KTl4Pd3F12 (No. 166) by ML-hybrid DFT (HSE06) => estimated band gap 0.0 eV